orthorhombic CuSbS2(100) grown on tetragonal Si3Ge(112) [diamond structure (110)] was studied in ML-r2SCAN+rVV10 with HSE06 band edges, where its valence band offset of CuSbS2 with respect to Si3Ge equals -0.5 eV.

a-Hf0.42Si0.24Nb0.23Ba0.11O2.005 was studied in ML-r2SCAN+rVV10 (remark: a learned potential made the glass), where its formation energy equals -3.3 eV per atom.

cubic Cs2La3Ag6Te8 (Pn-3m) was studied in ML-hybrid DFT (HSE06), where its estimated band gap E_g equals 0.0 eV.

Within ML-DFT (r2SCAN), triclinic Ca2HoB3Pd2O12 (P-1) is found to have a formation energy per atom of -2.4 eV per atom.